Neural-network predictions for materials that may not exist (not simulated directly).

[ML-r2SCAN+rVV10] ZnMg4Se5 in P1, temperature: 300: average LTC at 300 K excluding isotope scattering, from r2SCAN Boltzmann transport calculations = 11.6 W/mK
[ML-r²SCAN] strontium gold oxide (SrAu2O4) in P1, #1: average LTC at 300 K excluding isotope scattering, from r2SCAN Boltzmann transport calculations = 10.8 W/mK
[ML-r²SCAN] AlSb in F-43m, temperature: 300: average LTC at 300 K excluding isotope scattering, from r2SCAN Boltzmann transport calculations = 63 W/mK
[ML-r²SCAN] RhSbTe in P2_13, #198: average LTC at 300 K excluding isotope scattering, from r2SCAN Boltzmann transport calculations = 16.3 W/mK
[ML-r²SCAN] actinium aluminum tin oxide (Ac3Al5SnO14) in P321, #150: average LTC at 300 K excluding isotope scattering, from r2SCAN Boltzmann transport calculations = 2.58 W/mK
[ML-r²SCAN] Ge6Sr3Pb3Cu6Sn6Sb2S32 in R3, temperature: 300: average LTC at 300 K excluding isotope scattering, from r2SCAN Boltzmann transport calculations = 0.38 W/mK
[ML-r²SCAN] zinc tin oxide (Zn3Sn2O7) in Fmm2, #42, calculated at 300 K: phonon thermal conductivity of the isotopically pure crystal = 7.5 W/mK
[ML-r2SCAN+rVV10] strontium bismuth selenide (Sr2Bi2Se5) in P-3m1, #164, calculated at 300 K: phonon thermal conductivity of the isotopically pure crystal = 2.10 W/mK
[ML-r²SCAN] Ra(OH)Cl in I-4m2, #119, calculated at 300 K: phonon thermal conductivity of the isotopically pure crystal = 2.15 W/mK
[ML-r²SCAN] scandium hafnium oxide (Sc2Hf2O7) in P6_3/m, #176, calculated at 300 K: phonon thermal conductivity of the isotopically pure crystal = 2.65 W/mK
[ML-r2SCAN+rVV10] SrCa2PbSe3S in P4/mmm, #123: average LTC at 300 K excluding isotope scattering, from r2SCAN Boltzmann transport calculations = 3.8 W/mK
[ML-r2SCAN+rVV10] Ac4Si3S6O6 in P4/nmm, #129, calculated at 300 K: phonon thermal conductivity of the isotopically pure crystal = 2.59 W/mK
[ML-r²SCAN] yttrium tungsten oxide (Y2WO6) in P4_2/mnm, #136: average LTC at 300 K excluding isotope scattering, from r2SCAN Boltzmann transport calculations = 7.3 W/mK
[ML-r2SCAN+rVV10] Ba2SiSe4 in Pnma, #62: average LTC at 300 K excluding isotope scattering, from r2SCAN Boltzmann transport calculations = 0.43 W/mK
[ML-r2SCAN+U] strontium iron oxide (Sr2FeO3) in Immm, #71, calculated at 300 K: phonon thermal conductivity of the isotopically pure crystal = 7.1 W/mK
[ML-r²SCAN] beryllium mercury tin phosphide (BeHgSn2P4) in I-4, #82: average LTC at 300 K excluding isotope scattering, from r2SCAN Boltzmann transport calculations = 8.7 W/mK
[ML-r²SCAN] K2RbAsO4 in C2/c, #15, temperature: 300: average LTC at 300 K excluding isotope scattering, from r2SCAN Boltzmann transport calculations = 0.71 W/mK
[ML-r2SCAN+U+rVV10] Cs2KUBr6 in Fm-3m, at 300 K: phonon thermal conductivity of the isotopically pure crystal = 0.35 W/mK
[ML-r²SCAN] Zr6TiSn3Pb10O30 in Cm, #8: average LTC at 300 K excluding isotope scattering, from r2SCAN Boltzmann transport calculations = 1.24 W/mK
[ML-r2SCAN+rVV10] Ba2MnZrSe5 in Cmc21: average LTC at 300 K excluding isotope scattering, from r2SCAN Boltzmann transport calculations = 1.22 W/mK
[ML-r²SCAN] MgB2C2 in Cmce, #64, calculated at 300 K: phonon thermal conductivity of the isotopically pure crystal = 31.6 W/mK
[ML-r2SCAN+U] Ni2Mn3O8 in C2/m, at 300 K: phonon thermal conductivity of the isotopically pure crystal = 26.5 W/mK
[ML-r2SCAN+rVV10] ZnS2O6F2 in P-3, #147, calculated at 300 K: phonon thermal conductivity of the isotopically pure crystal = 1.75 W/mK
[ML-r²SCAN] calcium hafnium chloride (CaHf6Cl15) in P-3, #147, calculated at 300 K: phonon thermal conductivity of the isotopically pure crystal = 1.98 W/mK